Note: every value here is a machine-learned estimate of the named method's result; none was calculated or measured. Some random noise has been added.

[ML-HSE06] The Eb (neutral defects, energy cost of separating the pair) for an interstitial Sc atom paired with an interstitial Cu atom in cubic boron arsenide is 0.8 eV.
ML-HSE06 predicts the binding energy (positive if they attract) (between neutral defects) for Br on N's site next to Zn on B's site in h-BN (P63/mmc) to be 7.2 eV.
Our ML-HSE06 estimate of the binding energy (positive if they attract) (between neutral defects) for the Cᵢ–C_{Mo} center in 2H-MoS₂ is 3.4 eV.
The binding energy for neutral defects (positive means attraction) that ML-HSE06 assigns to a Se–Li defect pair (Se(O)–Li(i)) in beta-Ga2O3 (C2/m) is -0.66 eV.
Entry for a vacancy of Zn next to Fe on Zn's site in zinc-blende ZnS (F-43m): ML-HSE06 pairing energy (isolated defects minus complex) for neutral defects = 3.2 eV.
Q: What is the ML-HSE06 binding energy (positive if they attract) (between neutral defects) for a vacancy of Ce next to Se on O's site in ceria (CeO2) (Fm-3m)? A: about 3.29 eV.
